Antisite S on the Cd sublattice (SCd) in Mo3Cd4Se15S (P2_1, No. 4) was studied in ML-HSE06 (remark: further charges may be stable), where its transition level above valence band (+1/0) equals 0.26 eV. ScNiC2 (Amm2) was studied in ML-r2SCAN, where its energy of formation equals -0.40 eV per atom. Ga2SiTe (P-4m2, No. 115) was studied in ML-r2SCAN+rVV10, where its mean electron mass equals 0.271 electron masses. Within ML-r2SCAN+rVV10, SF7V (301) (I222, No. 23) is found to have a surface energy of 0.12 J/m². Mn3Ca4Sr2Te9 (P6_3/mmc, No. 194) was studied in ML-r2SCAN+rVV10 (remark: without LO-TO splitting), where its top optical phonon equals 237 cm⁻¹. Interstitial Li (Li_i) diffusion in Li2GeSe3 (Cc, No. 9) (ion charge: 1, path: the easiest) was studied in ML-r2SCAN+rVV10 on a learned potential's paths, where its migration barrier equals 0.25 eV. Within ML-r2SCAN, BaCaZr2Si6Pd6 (116) (I4/mmm, No. 139) is found to have a surface energy of 1.25 J/m². Within ML-r2SCAN+rVV10 with HSE06 band edges, the cubic Li2Te(111)/tetragonal GeO2(100) heterojunction is found to have a valence offset (film less substrate) of 3.76 eV. MgBaSe (P2_1/c, No. 14) was studied in ML-r2SCAN, where its energy of formation equals -1.36 eV per atom. CaHfAs2O8 (I-4m2, No. 119) (carriers: holes) was studied in ML-HSE06 with spin-orbit coupling where it matters, averaged at 300 K, over all directions, where its mean hole mass in HSE06 equals 2.92 mₑ. Within ML-HSE06, In2Zr3Sb2P8O26F16 (C2, No. 5) is found to have a predicted band gap of 5.20 eV. Within ML-r2SCAN+rVV10, Fm-3m ScS(100) on Pnma LaYO3(001), fit 2 (remark: this method failed a lab check) is found to have a work of separation of 1.25 J/m². Within ML-r2SCAN, the (0001) surface of Ca3AlN3 (P63/m) is found to have an ionization potential of 3.93 eV. Within ML-r2SCAN+rVV10 with HSE06 band edges, Al3Sc(111)/ScPO4(100) is found to have an electron barrier of 1.71 eV. Al2MgGeP4 (120) (Pmn2_1, No. 31) was studied in ML-r2SCAN, where its surface energy equals 0.84 J/m². Al3Sc(111)/Ti2N(111) was studied in ML-r2SCAN+rVV10 (remark: this method failed a lab check), where its work of separation equals 2.43 J/m². Within ML-r2SCAN+rVV10 with HSE06 band edges, the tetragonal CrO2(110)/orthorhombic AlGaN2(100) [wurtzite (11-20)] contact (remark: this method failed a lab check) is found to have an electron barrier of 3.18 eV. Within ML-r2SCAN+rVV10 with HSE06 band edges, the tetragonal Sn(110)/trigonal Pr2O2Se(0001) contact (remark: this method failed a lab check; 4f levels left out) is found to have an electron barrier of 1.49 eV. Within ML-optB86b-vdW, PtTi2HfSe8 (101) (I4/mmm, No. 139) is found to have a work function of 5.52 eV. Within ML-r2SCAN, FeGe8Pd2Pt (Pnc2, No. 30) is found to have a plasma frequency of 3.07 eV. Sc3RuC4 on Si(110), with segregated Sc was studied in ML-r2SCAN, where its interface energy equals -0.24 J/m². Within ML-r2SCAN with HSE06 band edges, Ge(111) with a Nb3Ga overlayer (remark: this method failed a lab check) is found to have an electron barrier of 0.49 eV. Within ML-r2SCAN, Co3ZnBe9N7 (Pm-3m, No. 221) is found to have a bulk modulus of 215 GPa. Li at an interstitial site (Li_i) in InMgCaSiAs (P3m1, No. 156) was studied in an ML model of the study of a defect (r2SCAN+rVV10, against HSE06's band edges) (remark: further charges may be stable), where its defect's formation energy in mid-gap, under the growth that favours it equals 0.84 eV.